Surrogate-model predictions

Crystal & Theory & Remark & Work of separation (WoS) [J m-2] \\
\hline
Fd-3m PrPt$_2$(110) on top of I4$_1$/a SrMoO$_4$(001) & ML-estimated r²SCAN+rVV10 & this method failed a lab check: work of separation & 1.3 \\